amorphous Ga22Se72S6 was studied in ML-HSE06 hybrid DFT (remark: a learned potential made the glass), where its estimated Eg excluding tail states equals 1.83 eV. Within ML-r2SCAN+D3, amorphous Te-Ge-Si (16 at.% Ge and 12 at.% Si, balance Te) (remark: a learned potential made the glass) is found to have an estimated Eg excluding tail states of 1.02 eV.